Machine-learning estimates, not calculations

Calculations on a rhombohedral LiTaO3(11-20)/TiO2(100) [P42/mnm] junction with ML-estimated r2SCAN+rVV10 yield a work of separation per unit area of 2.66 J/m².
With ML-estimated r2SCAN+rVV10, we obtain for Pm-3m ScPt3(111) on P63/mmc Ta2AlC(0001) a work of separation per unit area of 5.19 J/m².
Calculations on Pd(111) on WSi2(110) (molybdenum disilicide structure) with ML-estimated r2SCAN+rVV10 (remark: this method has passed no lab check, and failed one on pairs that react) yield an interface separation energy of 4.26 J/m².
With ML-estimated r2SCAN+rVV10, we obtain for a hexagonal Hf(0001)/wurtzite-stannite Cu2MgSiSe4(010) junction (remark: this method failed a lab check: work of separation) a work of separation per unit area of 2.29 J/m².
Calculations on Immm V3B4(110) on P63/mmc Be(10-11) with ML-estimated r2SCAN+rVV10 yield a work of separation per unit area of 3.69 J/m².
Calculations on a cubic Nb3Al2C(110)/tetragonal PtS(101) junction with ML-estimated r2SCAN+rVV10 (remark: this method failed a lab check: work of separation) yield a work of separation per unit area of 3.4 J/m².
With ML-estimated r2SCAN+rVV10, we obtain for a β′-TaRu(101)/rhombohedral Zr3O(0001) junction a work of separation per unit area of 4.39 J/m².
With ML-estimated r2SCAN+rVV10, we obtain for Cmcm ScSi(001) on Fm-3m Cu(100) a work of separation per unit area of 2.75 J/m².